Predictions of a model fitted to DFT for real and hypothetical materials (not calculations)

At the ML-r2SCAN+rVV10 level, Se-Sb-P glass (23 at.% Sb and 17 at.% P, balance Se) (remark: a learned potential made the glass) shows a modulus of elasticity of 18.1 GPa.
At the ML-r²SCAN level, the (2 1 1) face of Y4Sn3 (space group I-43d) shows a surface energy per unit area of 1.19 J/m^2.
At the ML-r²SCAN level, Hf5PdBi3 (space group P6_3/mcm) shows an electrical resistivity at 300 K of 78 μΩ·cm.
At the ML-r2SCAN+rVV10 with HSE06 band edges level, a tetragonal Sr2Nb5O9(001) contact to orthorhombic cobalt sulfarsenide (100), fit 4 (remark: this method failed a lab check) shows an Ec − EF at the interface of 0.63 eV.
At the ML-r²SCAN level, the (0001) surface of Na4In2Te3 (space group R-3m) shows a surface energy per unit area of 0.17 J/m^2.
According to ML-r²SCAN, Cu2Mg13O16 (space group C2/m) has a bulk elastic modulus of 158 GPa.
At the ML-r²SCAN level, Ba4Al12GaGe5 (space group P-4m2) (remark: without LO-TO splitting) shows a highest-frequency Γ mode without LO–TO splitting of 335 cm⁻¹.
At the ML-r2SCAN with HSE06 band edges level, the silicon(111)–niobium carbide interface, with Zn segregation (remark: this method failed a lab check) shows an Ec − EF at the interface of 0.45 eV.
At the ML-HSE06 level, the (10-11) face of LiMnIO6 (space group P312) (from the bulk band edges) shows an ionisation energy of 9.03 eV.
According to ML-r²SCAN, Mg6Al5Zn2Cu2Pt6 (space group P6_3/mmc) has a ħω_p of 4.73 eV.
According to ML-HSE06, Li on Mg's site in CaMg(CO3)2 (space group R-3) (remark: further charges may be stable) has an acceptor ionization energy (0/−1) of 0.81 eV.
According to ML-HSE06 on a learned potential's paths, V_Fe migration in Sr2FeSbO6 (space group P-1) (ion charge: 2, path: the easiest) has an Em of 2.09 eV.